The (100) surface of PrW2Ir2 in P2 was studied in ML-r2SCAN meta-GGA, where its vacuum work function equals 3.60 eV.

NiSi4P3(11-20) surface in R3m was studied in an ML model of the study of adsorption in HSE06+D4 (starting from r2SCAN's structures), where its adsorption energy E_ads of CO calculated using HSE06 with the D4 dispersion correction equals -1.04 eV.